Surrogate-model predictions

| crystal | theory | remark | result |
|---|---|---|---|
| film of TiAl(001) on Dy(10-10) | ML-r²SCAN+rVV10 | - | work per unit area to separate the interface into two free surfaces 2.94 J/m2 |
| Pnma Ca3SiO(001) on F-43m ScPtSb(110) | ML-r²SCAN+rVV10 | - | work per unit area to separate the interface into two free surfaces 1.52 J/m2 |
| film of KAgO(101) on Mg2PN3(100) | ML-r²SCAN+rVV10 | - | work per unit area to separate the interface into two free surfaces 0.83 J/m2 |
| rock salt-type TaC(001)–V(110) interface | ML-r²SCAN+rVV10 | this method has passed no lab check, and failed one on pairs that react | reversible work per unit area to separate the interface into two free surfaces 4.32 J/m2 |